63SiO2·24K2O·13P2O5 glass | ML-r2SCAN (remark: a learned potential made the glass) | εs 5.57
Si24N41O6H29 glass (ρ = 2.627 g/cm³) | ML-r2SCAN (remark: a learned potential made the glass) | εs 6.49
52.6ZrO2·30.4SiO2·8.8Y2O3·8.2B2O3 glass | ML-r2SCAN (remark: a learned potential made the glass) | εs 13.6
amorphous Sb16Si18Sr15Te51 | ML-r2SCAN (remark: a learned potential made the glass) | εs 18.6
Mg13Ge34Te25S28 glass | ML-r2SCAN (remark: a learned potential made the glass) | εs 17.7
(Lu2O3)0.54(Al2O3)0.46 glass | ML-r2SCAN (remark: a learned potential made the glass) | εs 12.1
49.6La2O3·42.5BaO·7.9Ta2O5 glass | ML-r2SCAN (remark: a learned potential made the glass) | εs 22.3
42.7Ta2O5·38.7ZrO2·18.5Al2O3 glass | ML-r2SCAN (remark: a learned potential made the glass) | εs 16.8
amorphous Ge50Sb13Te29Sn8 | ML-r2SCAN (remark: a learned potential made the glass) | εs 33.9
amorphous Si55Al45 oxynitride with 16% N | ML-r2SCAN (remark: a learned potential made the glass) | εs 6.44
amorphous Hf57Ge32W11 oxide | ML-r2SCAN (remark: a learned potential made the glass) | εs 13.0
72.4Al2O3·19BaO·8.6SiO2 glass | ML-r2SCAN (remark: a learned potential made the glass) | εs 8.8
Pb0.57Zr0.43O0.807N0.416 glass | ML-r2SCAN (remark: a learned potential made the glass) | εs 25.0
56.8SiO2·24.9GeO2·9.5Al2O3·8.9B2O3 glass | ML-r2SCAN (remark: a learned potential made the glass) | εs 4.52
amorphous Sn79In13P8 oxide | ML-r2SCAN (remark: a learned potential made the glass) | εs 14.0
amorphous Se75Si25 oxide | ML-r2SCAN (remark: a learned potential made the glass) | εs 7.8
amorphous Ti52W32La16 oxide | ML-r2SCAN (remark: a learned potential made the glass) | εs 20.6
amorphous Co38Ga31Ta31 oxide | ML-r2SCAN (remark: a learned potential made the glass) | εs 14.0
amorphous Zr36Si34Al30 oxide | ML-r2SCAN (remark: a learned potential made the glass) | εs 10.5
amorphous Te96La4 oxynitride with 50% N | ML-r2SCAN (remark: a learned potential made the glass) | εs 22.6
(P2O5)0.52(Ta2O5)0.48 glass | ML-r2SCAN (remark: a learned potential made the glass) | εs 10.9
21.5La2O3·40.3ZrO2·12.8Y2O3·25.5HfO2 glass | ML-r2SCAN (remark: a learned potential made the glass) | εs 22.7
amorphous Al52Ni26Ge17Hf5 oxide | ML-r2SCAN (remark: a learned potential made the glass) | εs 10.0
41.7ZrO2·36.5HfO2·17.7TiO2·4.2La2O3 glass | ML-r2SCAN (remark: a learned potential made the glass) | εs 22.7